About these data: all values are estimated by a machine-learned model of the named method and are neither calculated nor measured. Some random noise has been added.

In the case of Ag on Si's site next to Al on Ge's site in zinc-blende SiGe (F-43m, an ordered alloy), the E$_{b}$ for neutral defects (energy cost of separating the pair) from estimated HSE06 is about 0.6 eV.
The E$_{bind}$ (positive if bound) for neutral pair from neutral constituents that estimated HSE06 assigns to a gold–platinum defect pair (Au$_{\mathrm{Ge}}$–Pt$_{\mathrm{Ge}}$) in zinc-blende GeSi (F-43m, an ordered alloy) is 0.44 eV.
The trap binding energy (last interstitial only, all species neutral, positive if trapped) for a vacant site bordered by one Al in substitutional positions in diamond cubic Si after capturing interstitial Al, according to estimated HSE06, is 4.3 eV.
What does estimated HSE06 give for the binding energy of the complex for neutral pair from neutral constituents (energy released on pairing) of a vacancy of Ge next to Ni on Ge's site in diamond-cubic Ge (Fd-3m)? about 1.38 eV.
Density functional theory with estimated HSE06 puts the complex binding energy (neutral pair from neutral constituents, positive means attraction) for an Al–N defect pair (Al_Si–Nᵢ) in diamond cubic Si at 1.4 eV.
Turning to the defect in diamond-cubic Ge (Fd-3m) made by adding the Ag interstitial to a complex of one vacancy and two Zn on adjoining lattice sites, the estimated HSE06 interstitial detachment energy (cost of moving the added interstitial far from the cluster, all species neutral) amounts to 3.05 eV.
The association energy for neutral pair from neutral constituents (positive if bound) for the (Pt(Si)–Nb(i)) defect complex in diamond cubic silicon, according to estimated HSE06, is 1.9 eV.
Entry for a defect pair of a vanadium-for-Si substitution and a Ru interstitial in zinc-blende SiGe (ordered arrangement of the alloy atoms): estimated HSE06 pairing energy (neutral defects, energy cost of separating the pair) = 1.2 eV.
[estimated HSE06] The interstitial trapping energy for a monovacancy with two Se substituted in its first shell in Ge with Li at an interstitial site attached (remark: all defects neutral) is 1.9 eV.
If you need the binding energy (positive if they attract) (between neutral defects) for the sodium-strontium pair (Na(Ge)–Sr(Ge)) in α-Ge, estimated HSE06 gives about 2.7 eV.
Q: What is the estimated HSE06 binding energy E_b (neutral pair from neutral constituents, positive means attraction) for a complex of interstitial iron and a substitutional zirconium atom (Fe_{i}–Zr_{Si}) in Si? A: 1.29 eV.
The estimated HSE06 value of the pairing energy (neutral defects, energy cost of separating the pair) for a Cu–Mn defect pair (Cu_i–Mn_Si) in diamond cubic Si is about 1.87 eV.
For the binding energy E$_{b}$ (neutral defects, positive means attraction) for a defect pair of interstitial Hf and a substitutional vanadium impurity in α-germanium, the estimated HSE06 value is about 1.7 eV.
This section concerns an interstitial Na atom added to a vacancy whose nearest neighbours include three Mg in diamond cubic silicon (Fd-3m), whose interstitial trapping energy (energy before capture minus energy after, neutral charge states throughout) in estimated HSE06 is 2.0 eV.
Note that the estimated HSE06 binding energy (positive if they attract) (between neutral defects) for a Bi_{Si}-Hf_{i} pair in Si-I is about 0.61 eV.
We report the estimated HSE06 binding energy Eb (positive means attraction) for neutral pair from neutral constituents for the beryllium-zinc pair (Be_Si–Zn_i) in Si-I as about 2.3 eV.
